Crystal & Space group & System & Functional & Remark & Result \\
\hline
bilayer PdS & - & - & ML-r²SCAN+rVV10 & this method failed a lab check & work of separation 0.496 J/m² \\
hexagonal Y₃Mg₃PdGa₂ & No. 189 & (Ga_Pd + Pd_Ga) defect complex, charge: 0 & ML-DFT (r2SCAN) & - & energy to exchange two nearby atoms 0.51 eV \\
Ba2CoN & P-1 & - & ML-DFT (r2SCAN) & - & estimated band gap 0.00 eV \\
monoclinic Sr₂CeThP₄ & No. 10 & - & ML-r²SCAN+rVV10 & - & formation energy -1.54 eV/atom \\
bilayer of TaCrTe₃ & - & - & ML-r²SCAN+rVV10 & this method failed a lab check & work of separation 0.334 J/m² \\
trigonal Bi₃GaSi₆O₁₈ & No. 143 & - & ML-hybrid DFT (HSE06) & - & electronic permittivity 3.14 \\
LaCoRuO6 & P312 & at 300 K & ML-r²SCAN+U & - & isotopically pure lattice thermal conductivity 4.7 W/(m K) \\
rhombohedral CsAtCl₂ & No. 166 & vacancy on the Cl sublattice (V_{Cl}) & ML-r²SCAN+rVV10 with HSE06 band edges & further charges may be stable & transition level above valence band (+1/0) 1.38 eV \\